Estimates for ideal, clean interfaces

Calculations on a film of fcc Rh(111) on monoclinic MoO2(010) with ML-predicted r2SCAN+rVV10 yield a work of separation of 2 J/m².
Calculations on I-42m Cu2ZnSiTe4(001) on Pm-3m BaSnO3(110) with ML-predicted r2SCAN+rVV10 yield a work of separation of 0.8 J/m².
With ML-predicted r2SCAN+rVV10, we obtain for P63/mmc Ti(10-10) on I4/mcm CuAl2(110) a work of separation of 3.9 J/m².
Calculations on Pnma Pt2Ge3(201) on P63/mmc PtSb(10-10) with ML-predicted r2SCAN+rVV10 yield a work of separation of 1.4 J/m².